1. LiBeBr2H (No. 62): ML-r2SCAN energy of formation -1.00 eV per atom
2. Sc2Rh3O8 (No. 12): ML-r2SCAN plasma frequency 0.87 eV
3. SmMg2Ni9 (No. 166), Ni diffusing interstitially, path: the easiest: ML-r2SCAN on a learned potential's paths migration barrier 0.60 eV
4. La3ZrSb5 (No. 193), La vacancy migration, ion charge: 3, path: the easiest: ML-r2SCAN+rVV10 on a learned potential's paths migration barrier 1.80 eV